Surrogate-model predictions

| formula | space group | case | functional | binding energy (positive if they attract) (Ga_La(-2) + Sc_La(0) → Ga_La–Sc_La(-2)) [eV] |
|---|---|---|---|---|
| rhombohedral LaAlO3 | R-3c | Ga_La–Sc_La complex | estimated HSE06 | 0.14 |